At the ML-r2SCAN+rVV10 with HSE06 band edges level, cobalt aluminide (110) on top of BaO-terminated barium titanate (001) (cubic perovskite structure) shows a Schottky barrier height for electrons of 1.60 eV.

According to ML-r2SCAN+rVV10 with HSE06 band edges, nickel(111) on top of gallium oxide (010) (β-gallia structure) has a Schottky barrier height for electrons of 1.23 eV.

At the ML-r2SCAN+rVV10 with HSE06 band edges level, indium(101) on top of lithium chloride (110) (rock salt structure) shows a Schottky barrier height for electrons of 3.70 eV.

At the ML-r2SCAN+rVV10 with HSE06 band edges level, CuZn(110) on Si-ended La2SiO5(010) (X1 oxyorthosilicate structure) shows a Schottky barrier height for electrons of 2.31 eV.

According to ML-r2SCAN+rVV10 with HSE06 band edges, sodium(110) on top of potassium tantalate (110) (cubic perovskite structure) has a Schottky barrier height for electrons of -0.72 eV.

At the ML-r2SCAN+rVV10 with HSE06 band edges level, Ir(001) on CaF2(111) (fluorite structure) shows a Schottky barrier height for electrons of 4.60 eV.

According to ML-r2SCAN+rVV10 with HSE06 band edges, Ti(0001) on CaMoO4(001) (scheelite structure) has a Schottky barrier height for electrons of 0.58 eV.

At the ML-r2SCAN+rVV10 with HSE06 band edges level, lead(111) on top of Li-terminated lithium aluminate (101) (γ-LiAlO2 structure) shows a Schottky barrier height for electrons of 2.81 eV.

At the ML-r2SCAN+rVV10 with HSE06 band edges level, rhodium(001) on top of strontium fluoride (111) (fluorite structure) shows a Schottky barrier height for electrons of 3.85 eV.

At the ML-r2SCAN+rVV10 with HSE06 band edges level, cobalt aluminide (110) on top of niobium pentoxide (110) (B-type pentoxide structure) shows a Schottky barrier height for electrons of 0.72 eV.

According to ML-r2SCAN+rVV10 with HSE06 band edges, strontium(111) on top of cadmium fluoride (110) (fluorite structure) has a Schottky barrier height for electrons of -0.18 eV.

According to ML-r2SCAN+rVV10 with HSE06 band edges, calcium(001) on top of barium tungstate (101) (scheelite structure) has a Schottky barrier height for electrons of 0.76 eV.

According to ML-r2SCAN+rVV10 with HSE06 band edges, titanium nitride (001) on top of strontium fluoride (110) (fluorite structure) has a Schottky barrier height for electrons of 2.10 eV.

At the ML-r2SCAN+rVV10 with HSE06 band edges level, palladium(001) on top of lithium phosphate (010) (lithiophosphate structure) shows a Schottky barrier height for electrons of 4.72 eV.

At the ML-r2SCAN+rVV10 with HSE06 band edges level, niobium(110) on top of Li-terminated lithium aluminate (101) (γ-LiAlO2 structure) shows a Schottky barrier height for electrons of 1.65 eV.

At the ML-r2SCAN+rVV10 with HSE06 band edges level, lead(001) on top of lithium metasilicate (100) (lithium metasilicate structure) shows a Schottky barrier height for electrons of 3.68 eV.

According to ML-r2SCAN+rVV10 with HSE06 band edges, Mo(110) on CaWO4(001) (scheelite structure) has a Schottky barrier height for electrons of 1.26 eV.

At the ML-r2SCAN+rVV10 with HSE06 band edges level, lead(001) on top of carbon(111) (diamond structure) shows a Schottky barrier height for electrons of 3.78 eV.

According to ML-r2SCAN+rVV10 with HSE06 band edges, Pt(111) on MgO(110) (rock salt structure) has a Schottky barrier height for electrons of 3.63 eV.

According to ML-r2SCAN+rVV10 with HSE06 band edges, copper(001) on top of magnesium oxide (001) (rock salt structure) has a Schottky barrier height for electrons of 3.48 eV.

At the ML-r2SCAN+rVV10 with HSE06 band edges level, palladium(001) on top of barium sulfate (001) (baryte structure) shows a Schottky barrier height for electrons of 4.56 eV.

At the ML-r2SCAN+rVV10 with HSE06 band edges level, CuAu(101) on top of yttrium tantalate (010) (M′-fergusonite structure) shows a Schottky barrier height for electrons of 1.46 eV.

At the ML-r2SCAN+rVV10 with HSE06 band edges level, Al(001) on Nb2O5(100) (B-type pentoxide structure) shows a Schottky barrier height for electrons of 0.32 eV.

According to ML-r2SCAN+rVV10 with HSE06 band edges, Tl(0001) on NaCl(110) (rock salt structure) has a Schottky barrier height for electrons of 2.44 eV.